Machine-learning estimates, not calculations

Q: What does ML-predicted HSE06 give for a complex of a N atom occupying a C site and interstitial F in diamond (C)?
A: The Fermi-level-dependent binding energy at the valence band's top is 2.24 eV.

Task: estimate the ML-estimated HSE06 result for a vacancy on the N sublattice adjacent to a single Ga interstitial in wurtzite GaN.
Answer: binding energy when E_F lies at the conduction band's bottom 3.41 eV

Task: estimate the surrogate HSE06 result for a single B vacancy paired with a single Zr atom replacing B at nearest-neighbour distance in cubic BAs.
Answer: energy gain upon Zr_B(+1) + v_B(-2) → Zr_B–v_B(-1) 1.69 eV

Task: estimate the ML-HSE06 result for a nearest-neighbor pair of W on the Ga site and Be substituting for Ga in β-Ga2O3 (remark: shallow levels aren't counted).
Answer: ε(+1/0) − E_V 2.85 eV

Task: estimate the ML-HSE06 result for the +2 state of the N interstitial in 3C-SiC.
Answer: kinetic barrier to long-range diffusion 2.56 eV

Q: What does ML-predicted HSE06 give for the nearest-neighbour pair of a single Cr interstitial and Ag occupying one Al site in alpha-Al2O3 (remark: shallow levels aren't counted)?
A: The E_C − ε(+1/0) is 5.71 eV.

Task: estimate the ML-estimated HSE06 result for the nearest-neighbour configuration of an extra O atom between lattice sites and one Fe atom in an interstitial position in rutile SnO2 in P42/mnm.
Answer: binding energy, neutral complex from neutral partners 1.78 eV

Q: What does ML-predicted HSE06 give for a complex of Ti substituting for Zn and a H interstitial in wurtzite ZnO?
A: The binding energy of the +3 complex is -0.92 eV.

Task: estimate the estimated HSE06 result for a pair made of interstitial vanadium and substitutional Te in Si.
Answer: binding energy (positive if they attract) (Te_Si(+1) + vanadium_i(0) → Te_Si–vanadium_i(+1)) 1.02 eV

Task: estimate the estimated HSE06 result for Ti on Zr's site next to interstitial Fe in m-ZrO2 (remark: shallow levels aren't counted).
Answer: transition level below conduction band (+2/+1) 2.81 eV

Task: estimate the estimated HSE06 result for interstitial As next to interstitial Li in CuAu-I ordered InGaAs2 in P-4m2 (an ordered alloy) (remark: shallow levels aren't counted).
Answer: transition level above valence band (+2/0) 0.52 eV

Q: What does ML-estimated HSE06 give for a complex of Zn substituting for Ge and Na at a site normally held by Ge at nearest-neighbour separation in rutile GeO2?
A: The binding energy of the complex formed via Na_Ge(-1) + Zn_Ge(-2) → Na_Ge–Zn_Ge(-3) is 0.03 eV.

Q: What does ML-predicted HSE06 give for an interstitial Be atom as a nearest neighbour of Hf on the Cd sublattice in cubic CdTe (remark: shallow levels aren't counted)?
A: The E(+2/+1) − E_VBM is 1.47 eV.

Q: What does ML-HSE06 give for the 1NN complex of Li at a site normally held by Be with the In-on-Be substitution in wurtzite BeO?
A: The energy released by the reaction In_Be(+1) + Li_Be(-1) → In_Be–Li_Be(0) is 0.67 eV.

Q: What does estimated HSE06 give for I on O's site next to La on Hf's site in polar orthorhombic HfO2 (remark: shallow levels aren't counted)?
A: The thermodynamic charge transition level (0/-2) from the valence band is 5.16 eV.

Q: What does estimated HSE06 give for a nearest-neighbor pair of a Zr atom occupying a Si site and a Ti_Si substitution in beta-Si3N4?
A: The charge-conserving binding energy for Ti_Si(0) + Zr_Si(0) → Ti_Si–Zr_Si(0) is 0.09 eV.

Q: What does surrogate HSE06 give for the Al_Si-N_O pair in low quartz (SiO2) (remark: shallow levels aren't counted)?
A: The ε(+2/+1) − E_V is 0.9 eV.

Task: estimate the ML-predicted r2SCAN result for P interstitial in the +5 charge state in MgO (rock-salt).
Answer: kinetic barrier to long-range diffusion 3.23 eV

Task: estimate the estimated HSE06 result for the Nb_Si substitutional defect next to substitutional Zr on the Si site in zircon, ZrSiO4.
Answer: E_B (neutral) 0.21 eV

Q: What does surrogate HSE06 give for the B_Hf-B_Hf pair in Hf0.5Zr0.5O2 in hafnia's polar orthorhombic form, with Hf and Zr in alternate (001) planes?
A: The defect-pair binding energy for B_Hf(0) + B_Hf(+1) → B_Hf–B_Hf(+1) is 1.7 eV.

Q: What does estimated HSE06 give for the +3 state of mobile interstitial N in Y2O3 (bixbyite)?
A: The migration barrier is 1.06 eV.

Q: What does ML-estimated HSE06 give for the Sn_Ce-Ti_Ce pair in fluorite CeO2?
A: The binding energy of the pair in charge state -1 is 0.25 eV.

Q: What does ML-HSE06 give for Se on Ge's site next to interstitial Na in zinc-blende SiGe (an ordered alloy)?
A: The pair binding energy for a Fermi level at mid-gap is 0.06 eV.

Q: What does ML-HSE06 give for C on Si's site next to P on O's site in orthorhombic Si2N2O?
A: The complex binding energy with E_F at the valence band's top is 2.47 eV.